Rough figures, taken from calculations and perturbed at random

Crystal & Symmetry & System & Functional & Remark & Result \\
\hline
HfSiO4 & I41/amd & N_O substitution paired with a titanium atom occupying a hafnium site & approximate HSE06 & - & +3/+2 level relative to the VBM 1.26 eV \\
crystalline InGaZnO4, with Ga and Zn ordered in rows & - & nearest-neighbour pair of Ga substituting for Zn and a vacant In site & approximate HSE06 & Ga_Zn–v_In can rearrange into a lower defect & transition level above valence band (-1/-2) 1.37 eV \\
quartz (SiO2) & P3221 & magnesium at a silicon site & approximate HSE06 & the host may rearrange around Mg_Si(+1); a lower state of Mg_Si(+1) may be missing; the host may rearrange around Mg_Si(0) & +1/0 level relative to the VBM 1.43 eV \\
m-ZrO2 & - & first-neighbour pair formed by a vacancy left by a missing O atom and F occupying one O site & approximate HSE06 & - & ε(+2/+1) above the valence band maximum 3.83 eV \\